According to ML-r2SCAN, TbCo2B2C (I4/mmm, #139) has a shear modulus of 83 GPa. At the ML-PBEsol level, BaNi2Pt6HgSi8 (P1, #1) shows a shear modulus of 55 GPa. According to ML-r2SCAN, Y2PdO4 (Amm2) has a shear modulus of 58 GPa. At the ML-r2SCAN+rVV10 level, LaSbS4 (P21/c, #14) shows a shear modulus of 21.7 GPa. At the ML-r2SCAN level, MoNi14Si (P4/mnc, #128) shows a shear modulus of 94 GPa. According to ML-r2SCAN, BaCaLa2In4 (R-3m, #166) has a shear modulus of 18.5 GPa. At the ML-PBEsol level, Ba3Na2Ni5Ge4C6 (P-1, #2) shows a shear modulus of 28.6 GPa. At the ML-r2SCAN level, Li2CuF6 (Pnnm, #58) shows a shear modulus of 23.7 GPa. At the ML-r2SCAN level, TiGeSe (P-3m1, #164) shows a shear modulus of 26.1 GPa. According to ML-r2SCAN, ZrMn2Si2 (I4/mmm, #139) has a shear modulus of 90 GPa. According to ML-r2SCAN, Mn2CoNi2SnRhAu (Pmmn, #59) has a shear modulus of 67 GPa. At the ML-r2SCAN+rVV10 level, Ba5Ti2As6 (Pbam, #55) shows a shear modulus of 22.6 GPa. At the ML-r2SCAN level, LaPt2P2 (P4/nmm, #129) shows a shear modulus of 54 GPa. At the ML-r2SCAN level, LaTm2InBi4Rh15 (P4/mmm) shows a shear modulus of 65 GPa. According to ML-r2SCAN, NaPtPb2 (Cmcm) has a shear modulus of 16.1 GPa. At the ML-r2SCAN level, Li15In2Ag29Te25 (P21/m, #11) shows a shear modulus of 15.6 GPa.